Estimates, from a fitted model

For each compound: ML-estimated heat of formation [eV/atom]; ML-estimated thermal conductivity [W/(m K)]
Nd₂BrCN₃ -1.44 3.37
Nb₅Pb₃ -0.04 7.2
CdCoI₄ -0.49 0.81
La₂Hg₃O₆ -2.00 1.72
FCu3 -0.63 54
CuS₃ -0.10 2.89
H₂Ge₆O₁₃ -1.81 5.8
dihafnium nitride -1.39 24.9